Approximate values: calculated results with some random noise added.

We report the approximate HSE06 with spin–orbit coupling CBM of AlAs0.0625Sb0.9375 relative to GaSb for GaSb/AlAs0.0625Sb0.9375 on InP0.8125Sb0.1875(001) as about -0.3 eV.
Note on O interstitial migration in wurtzite aluminium nitride (neutral): migration energy (Em) for three-dimensional transport with approximate r²SCAN is 1.66 eV.
The short answer is that the approximate r²SCAN+rVV10 with HSE06 band edges VBM of Bi4Ge3O12 relative to Zr3GeO8 for Bi4Ge3O12(100) deposited on Zr3GeO8(001) is 0.76 eV.
The table lists the approximate HSE (0/+1) thermodynamic transition level below the conduction band edge for Al_B-O_N in h-boron nitride (P63/mmc) as 1.68 eV.
[approximate r²SCAN+rVV10 with HSE06 band edges] The VBM of MoS2 relative to Mo0.25W0.75Se2 for a Mo0.25W0.75Se2/MoS2 van der Waals heterostructure (remark: this method failed a lab check: barrier for holes) is -0.92 eV.
With the approximate LDA (Quantum ESPRESSO, on a learned potential's structure) functional, the per-defect segregation energy for a Σ9(221) grain boundary in Cu with S for its tight atom works out to -0.3 eV.
What does approximate HSE give for the association energy (> 0 is attractive) for (Cl_O–Cl_O)^{0} formed from Cl_O^{-1} + Cl_O^{+1} of Cl on O's site next to Cl on O's site in Cu2O (Pn-3m) (remark: the host may rearrange around Cl_O(-1))? 1.29 eV.
Approximate HSE06 with spin–orbit coupling dopant segregation energy referenced to the bulk for As_Si at the a-Mo0.33Si0.67/Si contact (plane 2, site 1, 4 Si neighbours, sample 4): about -0.85 eV.
Approximate r²SCAN (VASP, relaxed) predicts the ΔΦBn for In_Si at the a-Mo0.33Si0.67/Si contact (plane 2, site 1, 4 Si neighbours, sample 1) to be about 0.28 eV.
If approximate HSE is used for Si_Hf-H_i in HfSiO4 (hafnium orthosilicate) (I41/amd), the resulting association energy (> 0 is attractive) for neutral pair from neutral constituents is 3.40 eV.
When the Si0.5Ge0.5/Si(110) heterostructure with an interfacial Ge or Si atom replaced by Pb (1.19 × 10¹⁴ atoms per square centimeter) (remark: the alloy is an ordered stand-in) is treated with approximate r²SCAN, the interfacial segregation energy relative to bulk Si0.5Ge0.5 is -0.03 eV.
The work of adhesion W_adh for rigid separation obtained with approximate r²SCAN+rVV10 for the CoSi2(111)/1L-SnSe2 junction is about 0.5 J/m2.
The E_seg at the most stable site for Mg in Cu at 400 K, according to approximate r²SCAN, is -0.44 eV.
